# Surrogate-model predictions for real and hypothetical materials

ML-PBEsol run on AgCu₄O₈Zn (#119) finished: room-temperature resistivity = 53 μΩ-cm